Surrogate-model predictions for known or invented materials:

formula, method, remark, separation energy per unit area [J m-2]
BL TaTe, ML-r2SCAN+rVV10, this method failed a lab check, 0.42